To the reader: each result here is what a machine-learned model estimates the named functional would give, not a calculation or measurement. Some random noise has been added.

Going by surrogate DFT (r2SCAN), the dopant segregation energy (best interface site relative to the semiconductor interior, negative if the interface is preferred) for an extra palladium atom between lattice sites placed at the VRh3 (relaxed from COD 1523066)-on-Ge(001) interface (remark: an idealized interface) should be -1.3 eV.
Result for the dopant-decorated vacancy Sn3TeV in diamond cubic Si (Fd-3m), surrogate hybrid DFT (HSE06) level, full dissociation energy (cost of separating the cluster into a vacancy and individual dopants, all neutral): 4.96 eV.
Applied to the carbon-iron pair (C$_{\mathrm{S}}$–Fe$_{\mathrm{W}}$) in 2H-WS$_2$, surrogate hybrid DFT (HSE06) gives the binding energy (positive if they attract) (between neutral defects) as 0.9 eV.
The predicted pair binding energy for neutral pair from neutral constituents (positive if bound) for the As–Sb complex ($\mathrm{As_{F}}$–$\mathrm{Sb_{F}}$) in fluorite calcium fluoride, using surrogate hybrid DFT (HSE06), is 2.69 eV.
For a complex of one vacancy and two In on adjoining lattice sites in diamond-cubic Ge after capturing a single sulfur interstitial, the surrogate hybrid DFT (HSE06) attachment energy (one extra neutral interstitial joining a neutral cluster, positive if bound) is 3.8 eV.
With the surrogate hybrid DFT (HSE06) functional, the association energy for neutral defects (energy released on pairing) for a Mo_Al-Ge_Al pair in θ-Al2O3 (C2/m) works out to about 0.68 eV.
